Neither calculated nor measured, every value below is a machine-learned model's estimate of what the named method would find. Some random noise has been added.

If ML-estimated HSE06 is used for a complex of an extra Co atom between lattice sites and a single Au atom replacing Al at nearest-neighbour separation in AlAs (F-43m) (remark: all defects neutral), the resulting pairwise binding energy is 1.9 eV.
Note that the ML-estimated HSE06 pair dissociation energy (energy needed to split the neutral pair into isolated neutral defects) for substitutional F on the C site and the Cl interstitial side by side in 3C-SiC is 5.6 eV.
The predicted pairing energy (isolated neutral defects minus neutral pair, positive if bound) for interstitial H immediately neighbouring substitutional As on the Si site in SiO2 (P3221), using ML-estimated HSE06, is about 2.4 eV.
Entry for one B atom in place of a host Hf atom and interstitial C side by side in HfO2 (Pca21): ML-estimated HSE06 neutral-pair binding energy = about 4.0 eV.
The ML-estimated HSE06 data give the association energy (energy released on pairing, with all species neutral) for one Hf atom adsorbed on the sheet directly beside an added Nb atom on top of the layer in monolayer MoS2 as 0.7 eV.
Applied to a defect pair in bulk 2H-WSe2 with an extra Ni atom between lattice sites next to substitutional Mo on the W site, ML-estimated HSE06 gives the binding energy (energy released when two neutral defects form a neutral pair) as 1.2 eV.
For the Mg-on-Ga substitution paired with substitutional P on the As site at nearest-neighbour distance in GaAs, the binding energy (drop in energy from two distant neutral defects to one neutral pair) at the ML-estimated HSE06 level of theory is 0.7 eV.
For BeO with substitutional Ge on the Be site sitting right next to interstitial Ag, the pair stabilization energy (energy saved by combining two neutral defects into a neutral complex) expected from ML-estimated HSE06 is -0.1 eV.
Within the ML-estimated HSE06 approximation, the pair binding energy (neutral charge states, negative if unbound) for a pair of adjacent defects in Ga2O3 comprising interstitial O and interstitial Cr takes the value 4.2 eV.
System: interstitial C and one Ga atom in place of a host Ti atom on neighbouring sites in tetragonal SrTiO3; functional: ML-estimated HSE06; defect binding energy (pair and separate parts all uncharged, positive means bound): 1.79 eV.
Here the binding energy (energy released when two neutral defects form a neutral pair) for a single Be atom replacing W immediately neighbouring substitutional P on the Se site in monolayer WSe2 is given by ML-estimated HSE06 as 0.60 eV.
